Output of a DFT surrogate for possibly hypothetical materials.

With ML-r2SCAN+rVV10 with HSE06 band edges, we obtain for Fm-3m CdF2(111) on P-3m1 MgI2(0001) a barrier height for holes going from the film to the substrate of -2.69 eV.

Calculations on BAs (100)/Bi2Te2S (0001) with ML-r2SCAN+rVV10 with HSE06 band edges yield a barrier height for holes going from the film to the substrate of 0.59 eV.

Calculations on SrCO3 (001)/BaO (100) with ML-r2SCAN+rVV10 with HSE06 band edges yield a barrier height for holes going from the film to the substrate of -2.13 eV.

With ML-r2SCAN+rVV10 with HSE06 band edges, we obtain for R-3m MgAl2Se4(0001) on P63/mmc Sc2O2S(0001) a barrier height for holes going from the film to the substrate of 0.43 eV.

Calculations on I23 Bi12SiO20(100) on I41/a BaAu2O4(112) with ML-r2SCAN+rVV10 with HSE06 band edges yield a barrier height for holes going from the film to the substrate of -0.19 eV.

Calculations on P-1 HfZrO4(001) [baddeleyite (001)] on P4mm BaTiO3(210) with ML-r2SCAN+rVV10 with HSE06 band edges yield a barrier height for holes going from the film to the substrate of -0.77 eV.

Calculations on Si (100)/CdCl2 (0001) with ML-r2SCAN+rVV10 with HSE06 band edges yield a barrier height for holes going from the film to the substrate of 3.71 eV.

Calculations on SnF4 (001)/hexagonal GaN (0001)A with ML-r2SCAN+rVV10 with HSE06 band edges yield a barrier height for holes going from the film to the substrate of -2.68 eV.

Calculations on BaO (100)/WS2 (0001), lattice match 2 with ML-r2SCAN+rVV10 with HSE06 band edges yield a barrier height for holes going from the film to the substrate of 0.37 eV.

With ML-r2SCAN+rVV10 with HSE06 band edges, we obtain for SrS (100)/tetragonal BaTiO3 (100), lattice match 2 a barrier height for holes going from the film to the substrate of 1.65 eV.

Calculations on YF3 (101)/Ca3AsN (110) with ML-r2SCAN+rVV10 with HSE06 band edges yield a barrier height for holes going from the film to the substrate of -7.25 eV.

With ML-r2SCAN+rVV10 with HSE06 band edges, we obtain for TiO2 (101) [I41/amd]/hexagonal MoTe2 (0001) a barrier height for holes going from the film to the substrate of -3.03 eV.